Calculated results with some random noise added

approximate r2SCAN run on 4H-silicon carbide (#186), diffusion of interstitial hydrogen, -1 charge state finished: migration energy barrier E_m parallel to the (0 0 1) plane = 2.96 eV
approximate r2SCAN run on zinc-blende aluminum arsenide (#216), diffusion of interstitial hydrogen, -1 charge state finished: 3D migration barrier = 1.19 eV